All results below come from a machine-learned surrogate that estimates what the named method would give; none is a calculation or measurement. Some random noise has been added.

The short answer is that the ML-predicted HSE06 neutral-state binding energy for a single Sn atom replacing Ca directly beside Ti occupying one Ca site in fluorite CaF2 is 1.48 eV.
The entry for Si substituting for Te in the first coordination shell of an extra Nb atom between lattice sites in zinc-blende ZnTe records the ML-predicted HSE06 binding energy (neutral pair relative to its separate neutral parts, positive if bound) as 3.23 eV.
As for H on the O sublattice immediately neighbouring an interstitial B atom in anatase TiO2 (remark: all defects neutral), the pair binding energy with ML-predicted HSE06 comes out at about 0.68 eV.
Density functional theory with ML-predicted HSE06 puts the defect-defect binding energy for an adsorbed H atom next to Al at a site normally held by Mo in monolayer MoS2 (remark: all defects neutral) at 1.8 eV.
Property: binding energy (cost of moving the two defects far apart, all species neutral); system: the Au_i defect and one Zn atom in an interstitial position side by side in hexagonal La2O3; ML-predicted HSE06 value: about 4.3 eV.
ML-predicted HSE06 pairing energy (isolated neutral defects minus neutral pair, positive if bound) for the nearest-neighbour configuration of the Ca_Be substitutional defect and a single Si atom replacing O in BeO (P63mc): 0.4 eV.
The value we adopt for the ML-predicted HSE06 defect binding energy (pair and separate parts all uncharged, positive means bound) of a complex of a single Sn atom replacing W and one Au atom in place of a host W atom at nearest-neighbour separation in monolayer WSe2 is 1.3 eV.
The neutral binding energy (referenced to the two isolated neutral defects, positive if pairing is favoured) that ML-predicted HSE06 assigns to a defect pair in β-Si3N4 with Sb occupying one N site next to P on the N sublattice is about 0.35 eV.
We consider the 1NN complex of an interstitial B atom with Ge at a site normally held by W in WS2 (P63/mmc), for which the ML-predicted HSE06 defect-pair binding energy (all species neutral, positive for attraction) is 3.6 eV.
Applied to GaAs with interstitial Al sitting right next to La at a site normally held by Ga, ML-predicted HSE06 gives the binding energy (drop in energy from two distant neutral defects to one neutral pair) as 1.0 eV.
